A fitted model's guesses

According to ML-r2SCAN meta-GGA, V5Nb2W5 (C2/m) has a modulus of elasticity in shear of 62 GPa.

At the ML-r2SCAN meta-GGA level, Lu3Al on top of amorphous ZrO2 (remark: a learned potential made the glass) shows an ideal work of separation with unrelaxed surfaces of 4.62 J/m^2.

At the ML-r2SCAN+rVV10 with HSE06 band edges level, La2Pd2O5(110) [P42/m] deposited on InS(101) [Pnnm] shows a valence-band edge of the film above that of the substrate of -0.82 eV.

According to ML-r2SCAN meta-GGA, the potassium lanthanum fluoride (101) surface (Pnma, no. 62) (from the bulk band edges) has an ionization potential of 7.94 eV.

According to ML-r2SCAN meta-GGA, Ca3Rh2(SO4)(OH)2I8·2H2O (C2/c, no. 15) has a conduction-band effective mass of 2.18 m_0.

According to ML-r2SCAN meta-GGA, the ordered La3Mg0.5Zn1.5 (1-10) surface (P21/m, no. 11) has a work function Φ of 3.01 eV.

According to ML-r2SCAN with HSE06 band edges, VH2 deposited on SiGe(110) (remark: this method failed a lab check) has an electron injection barrier of 0.56 eV.

According to ML-HSE06 hybrid DFT, non-crystalline Ga0.1Ge0.25S0.65 (remark: a learned potential made the glass) has a predicted bandgap without tail states of 2.85 eV.